{"compound": "cubic SrZrO3(110)/trigonal Si3N4(10-10) interface", "method": "ML-r2SCAN+rVV10", "remark": "this method failed a lab check", "work of separation per unit area [J m-2]": 3.2}
{"compound": "Al4Au2Sr3 (001)", "space_group": "C2/m, monoclinic", "method": "ML-RPBE", "DFT-RPBE adsorption energy E_ads of O [eV]": -2.1}
{"compound": "Ga4NiK3", "space_group": "Pmmn, orthorhombic", "method": "ML-r²SCAN", "incompressibility [GPa]": 19}
{"compound": "BeSe(110)/rhombohedral LaAlO3(01-12) heterointerface, lattice match 3", "method": "ML-r2SCAN+rVV10 with HSE06 band edges", "valence-band offset (film minus the substrate) [eV]": 1.5}
{"compound": "GdOI", "space_group": "P4/nmm", "system": "(102) surface, from the bulk band edges", "method": "ML-HSE", "ionization potential [eV]": 6.4}
{"compound": "Si(001)–Re2P interface, with Ge segregated at the interface", "method": "ML-r²SCAN", "interfacial energy [J m-2]": 1.3}
{"compound": "Au2IrIn11La4 (113)", "space_group": "P4/mmm, tetragonal", "method": "ML-r2SCAN+rVV10", "vacuum work function [eV]": 3.8}
{"compound": "amorphous La48Si41Ta11 oxynitride with 17% N", "method": "ML-r²SCAN", "remark": "a learned potential made the glass", "estimated electronic band gap taking tail states into account [eV]": 3.4}
{"compound": "ordered Zr0.5Ti0.5O2", "space_group": "P2/c, monoclinic", "system": "Nb incorporated on the Zr sublattice", "method": "ML-r2SCAN with HSE06 band edges", "remark": "further charges may be stable", "(+1/0) CTL above the VBM [eV]": 3.5}
{"compound": "3C-SiC(110)–ScRu interface", "method": "ML-r²SCAN", "interfacial energy [J m-2]": 1.1}
{"compound": "In in Ag at 850 K", "method": "ML-r²SCAN", "grain-boundary segregation free energy ΔG_seg [eV]": -0.1}
{"compound": "P63cm GdInO3(10-10) on F-43m BAs(111)B", "method": "ML-r2SCAN+rVV10 with HSE06 band edges", "remark": "4f levels left out", "valence-band offset (film minus the substrate) [eV]": -3.2}
{"compound": "W2Mo4Ga6S18O9", "space_group": "P4_12_12, tetragonal", "method": "ML-GGA-PBEsol", "shear modulus [GPa]": 22}
{"compound": "Ir2CoPu (101)", "space_group": "Pnma, orthorhombic", "method": "ML-RPBE", "DFT-RPBE adsorption energy E_ads of H [eV]": -0.6}
{"compound": "Zr4Pb2Cu5 (0001)", "space_group": "P-3m1, trigonal", "method": "ML-r2SCAN+rVV10", "surface energy [J m-2]": 0.5}
{"compound": "Ba3Sb2Te2S4", "space_group": "P-1, triclinic", "method": "ML-r2SCAN+rVV10", "shear modulus [GPa]": 13}